ML estimates:

We ran ML-r2SCAN meta-GGA on MgMn₄ZnCdPt (P4₂/mmc) and found that its E_f is -0.21 eV per atom.